Crystal & Method & Remark & Valence offset (film less substrate) [eV] \\
\hline
C2/c ZrMo2O8(001) on C2/m Al2O3(100) & ML-r2SCAN+rVV10 with HSE06 band edges & - & -1.15 \\
RbDyO$_2$(0001)/BaSnO$_3$(110) heterointerface & ML-r2SCAN+rVV10 with HSE06 band edges & 4f levels left out & 2.35 \\
NaBiO$_3$(0001)/TiPtSn(110) heterointerface & ML-r2SCAN+rVV10 with HSE06 band edges & - & -2.90 \\
CeO$_2$(110)/CaS(100) heterointerface & ML-r2SCAN+rVV10 with HSE06 band edges & - & -1.80 \\
F-43m ZnTe(110) on Fd-3m Ge(100) & ML-r2SCAN+rVV10 with HSE06 band edges & - & -0.86 \\
CaZn$_2$P$_2$(0001)/TlErS$_2$(0001) heterointerface & ML-r2SCAN+rVV10 with HSE06 band edges & 4f levels left out & -0.16 \\
AgBr(100)/GeS(100) heterointerface & ML-r2SCAN+rVV10 with HSE06 band edges & - & -0.30 \\
P212121 BaGeO3(001) on P312 SrGeTeO6(0001) & ML-r2SCAN+rVV10 with HSE06 band edges & - & 0.13 \\
ZnSnP$_2$(100)/Si$_3$Ge(112) [diamond structure (110)] heterointerface, lattice match 3 & ML-r2SCAN+rVV10 with HSE06 band edges & - & -0.31 \\
WSe$_2$(0001)/KrF$_2$(101) heterointerface & ML-r2SCAN+rVV10 with HSE06 band edges & - & 3.98 \\
GaSb(100)/CaCd$_2$As$_2$(0001) heterointerface & ML-r2SCAN+rVV10 with HSE06 band edges & - & 0.40 \\
Bi$_2$In$_4$S$_9$(001)/ZnGa$_2$O$_4$(100) heterointerface & ML-r2SCAN+rVV10 with HSE06 band edges & - & 2.10 \\